Estimates, from a fitted model

# ML-estimated thermal conductivity [W/m·K]; ML-estimated average volume per atom [Å³]
LiTlI$_2$ (#140): 0.354, 33.9
Sn$_{0.72}$Pb$_{0.28}$S: 0.61, 24.8
HfLi$_2$O$_6$W: 3.32, 10.67
Zr5.1N0.9RuTe2: 4.42, 19.60
Si$_{0.02}$Ge$_{0.98}$S: 1.83, 20.8
Sr$_3$Ir$_2$S$_7$: 2.06, 22.1
Cs3Sb2F6Cl3: 0.53, 25.8
Ca4ErBi3O10: 1.32, 15.78
Sc$_5$H$_3$O$_9$: 5.3, 10.37
Tm(InSe$_2$)$_3$: 0.72, 26.3
Y3NiP2: 10.3, 20.6
SrMg(SiO$_3$)$_2$: 4.24, 11.64
PH$_8$BrN$_4$: 1.78, 10.83
PrEr$_4$BiS$_9$: 0.69, 22.4
CaH2Se2O8: 1.59, 12.61
NbZn$_2$Ga$_2$As$_3$O$_7$: 2.09, 15.16
Nb$_{0.9555}$Ta$_{0.0295}$O$_2$: 2.70, 11.70
Pr$_7$AlAs$_2$O$_{17}$: 1.60, 14.70
GdAgSn: 2.24, 23.9
EuAg$_2$GeSe$_4$: 0.56, 25.2
Eu$_{1.89}$Ce$_{0.11}$NiS$_4$: 1.62, 20.3
ordered K$_{0.6}$Rb$_{0.4}$Br: 1.96, 38.2
SbSe: 1.03, 27.4
Ca3Zr2S7: 1.73, 22.9